SrBiSiN3 (P21); ML-DFT-HSE06; estimated band gap 2.45 eV
Na2BeGe2O6 (Fdd2), oxygen vacancy diffusion, ion charge: -2, path: the easiest; ML-HSE06 on a learned potential's paths; migration barrier 0.65 eV
C11H10B4O3 (P1); ML-r²SCAN+rVV10; estimated band gap 2.96 eV
Ga2S3 (Cc), Ga on S's site; ML-DFT-HSE06 (remark: further charges may be stable); transition level above valence band (0/-1) 2.05 eV